Estimates, from a fitted model

Columns: ML-estimated enthalpy of formation from the elements [eV per atom]; ML-estimated thermal conductivity k [W/(m K)]; ML-estimated bulk modulus [gigapascals]; ML-estimated modulus of rigidity [GPa]
Ni2SnO4 (Fd-3m), -1.56, 11.3, 190, 71
Sc2B5F21, -3.41, 4.18, 14.7, 16.0
PtO3, -0.25, 16.0, 102, 57
BeIn2Te4, -0.41, 2.10, 32.5, 18.0
Mg7Ca6H26, -0.42, 5.4, 48.5, 34.2
Sr14As19 (R-3c), -1.04, 1.21, 44.7, 25.5
AsPt, -0.43, 19.8, 154, 34.1
Zr2N, -1.41, 27.8, 164, 85
Rb3Li(MoO4)2, -2.23, 1.38, 26.0, 12.3
KC3, 0.11, 12.8, 26.6, 12.7
AgRbSe, -0.79, 0.88, 28.1, 14.4
Cr3GaP7, -0.41, 5.2, 128, 84
ZrAl3Cl13, -1.89, 1.02, 9.9, 5.7
Ga2Na, -0.16, 23.7, 40.5, 18.3
PdY2 (I4/mcm), -0.66, 4.49, 67, 17.2
Co3TmEr2O9, -2.65, 3.27, 205, 101
Ti2CsGeNO5, -2.45, 1.97, 88, 48.1
RbAlH4, -0.29, 2.59, 10.1, 6.3
B2TiP, -0.87, 42.1, 192, 160
W2Sc, -0.03, 31.5, 196, 80
CaYTi4N7, -1.69, 3.68, 184, 123
AgIO2F2, -0.85, 0.429, 27.4, 9.6
Li3Ag(MoO4)2, -1.97, 1.49, 64, 22.3
Zn4Mg2LiPS9, -1.09, 1.73, 56, 24.6
Cd2Nb2Se7, -0.75, 0.90, 44.3, 19.4
SiTi2, -0.72, 30.7, 141, 99
CuClS2, -0.35, 1.91, 30.0, 12.8
Hg3Gd, -0.46, 17.5, 65, 19.1
C2Co, 0.29, 37.2, 259, 123
Mn3Fe2S3O12, -1.72, 2.31, 69, 34.4
Ge2NCl5, -0.89, 1.53, 10.4, 6.0
CaNaAsS4, -1.07, 1.53, 29.4, 13.6